Compound; Symmetry; Functional; Intensity reflection coefficient at 650 nm [%]
Y₄AuAlN₂ (yttrium gold aluminum nitride); P-6m2; ML-r²SCAN; 44.4
La₃Hf₆Sc₂Si₈PdRu₂₀; I-4; ML-r²SCAN; 51.0